Estimated by a model fitted to DFT

Compound  Theory  Work of interfacial separation [J/m^2]
orthorhombic PtSi (101) grown on orthorhombic Ti6Ge5 (010)  ML-r2SCAN+rVV10  3.2